# Machine-learning estimates for possibly hypothetical materials (not simulated directly)

With ML-r²SCAN+rVV10 and r²SCAN, we obtain for Mg4Te3S [P2/c, no. 13] a highest polar longitudinal frequency of 324 cm-1.